Formula	Symmetry	Theory	Average phonon frequency ⟨ω⟩ [cm⁻¹]
FeMo	Fd-3m	ML-r2SCAN	199
F₇GeZn₃	No. 8	ML-r2SCAN+U	229
SrFe3(PO4)3	Imma	ML-r2SCAN+U	463
Ca₂Co₁₀Mn₃Ti	No. 122	ML-r2SCAN	184
lithium indium ditelluride (LiInTe₂)	No. 122	ML-r2SCAN+rVV10	151
CdSe₂Zn	No. 26	ML-r2SCAN	136
MgMn₂O₆Ti₂	No. 1	ML-r2SCAN+U	343
CdMg₇Se₁₆Zn₈	No. 122	ML-r2SCAN+rVV10	169
CuGeP2S6	C2	ML-r2SCAN+rVV10	249
pyrochlore Mn₂O₇Sc₂	-	ML-r2SCAN+U	403
technetium(IV) chloride (TcCl₄)	No. 13	ML-r2SCAN+rVV10	197
Ba₃CdF₁₉In₂Tl₃	No. 160	ML-r2SCAN+rVV10	203
Al₃BiLuO₁₅Ta₃	No. 173	ML-r2SCAN	393
As₂BiO₂	No. 139	ML-r2SCAN	226
Ag3Se2	P-421m	ML-r2SCAN+rVV10	101
Al₁₀Na₂O₁₇Rb₂	No. 15	ML-r2SCAN	443